Predictions of a model fitted to DFT for possibly hypothetical materials (not simulated directly):

1. cadmium telluride/Hg0.125Cd0.875Te, coherently strained to (110)-oriented CdTe: ML-HSE06 + spin-orbit coupling (remark: this method failed a lab check) hole barrier from the first layer into the second -0.07 eV
2. glassy Sn22Ge17Sb29Te32 (at.%): ML-r2SCAN+rVV10 (remark: a learned potential made the glass) density 5.97 g/cm³
3. Na2Li2CaBi2 (space group R-3m): ML-r2SCAN+rVV10 bulk modulus 27.1 GPa
4. (10-14) Y3Sc12TlGa3Te7 surface (space group R-3m): ML-r²SCAN surface energy 0.91 J/m2